Estimated by a model fitted to DFT

When R-3m RbSmSe2(10-11) on Pnna BiTaO4(110) is calculated with ML-r2SCAN+rVV10, the work of separation is 0.76 J/m².
When cubic TaN(100)/orthorhombic Zn2SnO4(001) [spinel (100)] is calculated with ML-r2SCAN+rVV10 (remark: this method failed a lab check: work of separation), the work of separation is 2.62 J/m².
We ran ML-r2SCAN+rVV10 on TiAl(101) on Ta2O5(110) (B-type pentoxide structure) (remark: this method failed a lab check: a work of adhesion's change between two substrates) and found that its work of separation is 1.65 J/m².
We ran ML-r2SCAN+rVV10 on cubic ZnS(110)/columbite CaNb2O6(010) and found that its work of separation is 0.71 J/m².
We ran ML-r2SCAN+rVV10 on orthorhombic ZrGe2(010)/NaCl-type HoN(100) (remark: this method failed a lab check: work of separation) and found that its work of separation is 1.81 J/m².
We ran ML-r2SCAN+rVV10 on a film of Ca(111) on MgF2(101) (rutile structure) (remark: this method failed a lab check: a work of adhesion's change between two substrates) and found that its work of separation is 0.66 J/m².
When orthorhombic Sr2Ta2O7(010)/tetragonal AgLaOS(001) is calculated with ML-r2SCAN+rVV10, the work of separation is 0.8 J/m².
When P-3m1 SrMg2As2(0001) on P63mc CdBr2(0001) [4H polytype] is calculated with ML-r2SCAN+rVV10, the work of separation is 0.24 J/m².